Estimates, from a fitted model

For each compound: ML-estimated forbidden gap [electron volts]; ML-estimated heat of formation [eV atom⁻¹]; ML-estimated thermal conductivity [W/(cm K)]; ML-estimated modulus of compression [gigapascals]
TbBSe₃, 1.97, -1.18, 0.0155, 57
Li₂As₃O₈, 4.82, -1.73, 0.0462, 74
Pb₂OS, 1.13, -0.80, 0.0169, 35
Ba₅In₄Se₄S₇, 2.51, -1.62, 0.0079, 40
P-42₁c Eu₄N₄O₂F₅, 2.26, -2.70, 0.0300, 90
Sn₀.₅₉Ge₀.₄₁Se, 0.96, -0.40, 0.0085, 37
LiBSe2, 3.42, -0.70, 0.065, 52
NbH9N3F5, 5.06, -1.31, 0.0142, 20
Nb₁.₉₆Ta₀.₀₄Bi₂PbO₉, 3.02, -2.09, 0.0114, 90
Pnma Fe₁.₆O₄Pb₀.₄Si, 2.84, -2.18, 0.0198, 120
Ar₀.₉₈Pd₀.₀₂, 12.25, -1.03, 0.0403, 2.4
R-3m TlEuS₂, 1.45, -1.49, 0.0128, 46
ZnIn₂Se₁.₀₆Te₂.₉₄, 1.51, -0.53, 0.0165, 33
Ba0.5Sr1.5RuO4, 0.58, -2.38, 0.0234, 130
Sr₂CaCr₂Se₂O₂, 1.28, -2.07, 0.0221, 64
I-42m KNa₂AsS₄, 3.17, -0.97, 0.0131, 22